This document contains no calculations or measurements, only machine-learned estimates of what each named method would give. Some random noise has been added.

Based on surrogate r2SCAN, the segregation energy (negative when the best interface site is more stable than a site inside the semiconductor) for the V3Si/Ge(110) heterointerface hosting Se occupying one Ge site (remark: an idealized interface) is estimated at -2.7 eV.
According to surrogate HSE06, the neutral-pair binding energy for the nearest-neighbour configuration of Se occupying one Mo site and substitutional S on the Mo site in monolayer MoTe2 equals 1.16 eV.
The table lists the surrogate r2SCAN segregation energy per atom (most stable interface position minus a position inside the semiconductor) for an extra O atom between lattice sites located at the SiGe(001)/ZrSi2 (C49) boundary (remark: an idealized interface) as -1.2 eV.
Estimated solute segregation energy (energy with the dopant at its preferred interface site less that with it in the semiconductor) for the N-on-Ge substitution at the interface of Be on Ge(110) (remark: an idealized interface) (surrogate r2SCAN): -2.5 eV.
Evaluating the binding energy (cost of moving the two defects far apart, all species neutral) for a single Co interstitial with Bi at a site normally held by As as its nearest neighbour in GaAs with surrogate HSE06 gives 0.33 eV.
